# Values estimated by a neural network (not simulated directly)

1T-TaS2–1L Bi2Te3 interface by ML-r2SCAN+rVV10 → unrelaxed work of separation W_sep 0.28 J/m^2
Ta2Se–1L HfS2 interface by ML-r2SCAN+rVV10 → unrelaxed work of separation W_sep 0.38 J/m^2
Sb(0001)–1L Bi2Te3 interface by ML-r2SCAN+rVV10 → unrelaxed work of separation W_sep 0.29 J/m^2
Y(10-10)–1L WSSe (S side down) interface by ML-r2SCAN+rVV10 → unrelaxed work of separation W_sep 2.60 J/m^2
Pd(100)–1L ZrS3 interface by ML-r2SCAN+rVV10 → unrelaxed work of separation W_sep 2.33 J/m^2
Mo(111)–1L Bi2Se3 interface by ML-r2SCAN+rVV10 → unrelaxed work of separation W_sep 4.45 J/m^2
Ag(111)–1L WSSe (S side down) interface by ML-r2SCAN+rVV10 → unrelaxed work of separation W_sep 0.65 J/m^2
PdTe2–1L PdSe2 interface by ML-r2SCAN+rVV10 → unrelaxed work of separation W_sep 0.30 J/m^2
Ag(110)–1L SnSe2 interface by ML-r2SCAN+rVV10 → unrelaxed work of separation W_sep 1.09 J/m^2
Ir(111)–1L GaTe interface by ML-r2SCAN+rVV10 → unrelaxed work of separation W_sep 1.23 J/m^2
Rh(111)–1L Bi2Te3 interface by ML-r2SCAN+rVV10 → unrelaxed work of separation W_sep 1.89 J/m^2
Sn(101)–1L arsenene interface by ML-r2SCAN+rVV10 → unrelaxed work of separation W_sep 0.39 J/m^2
Pb(111)–1L PbI2 interface by ML-r2SCAN+rVV10 → unrelaxed work of separation W_sep 0.25 J/m^2
ZrN(100)–1L PtTe2 interface by ML-r2SCAN+rVV10 → unrelaxed work of separation W_sep 1.38 J/m^2
Os(10-10)–1L SnSe2 interface by ML-r2SCAN+rVV10 → unrelaxed work of separation W_sep 5.81 J/m^2
monolayer PtTe2 on Cd(10-10) by ML-r2SCAN+rVV10 → unrelaxed work of separation W_sep 0.52 J/m^2
Y(0001)–1L GaS interface by ML-r2SCAN+rVV10 → unrelaxed work of separation W_sep 5.50 J/m^2
Ti2CCl2–1L SnS2 interface by ML-r2SCAN+rVV10 → unrelaxed work of separation W_sep 0.23 J/m^2
Ir(111)–1L Bi2Te3 interface by ML-r2SCAN+rVV10 → unrelaxed work of separation W_sep 1.63 J/m^2
RuAl(110)–1L SnSe interface by ML-r2SCAN+rVV10 → unrelaxed work of separation W_sep 2.73 J/m^2
Nb(110)–1L phosphorene interface by ML-r2SCAN+rVV10 → unrelaxed work of separation W_sep 5.18 J/m^2
PdTe2–1L WSSe (S side down) interface by ML-r2SCAN+rVV10 → unrelaxed work of separation W_sep 0.28 J/m^2
monolayer ZrS2 on Pd(100) by ML-r2SCAN+rVV10 → unrelaxed work of separation W_sep 1.79 J/m^2
Ti3C2Cl2–1L BiOCl interface by ML-r2SCAN+rVV10 → unrelaxed work of separation W_sep 0.21 J/m^2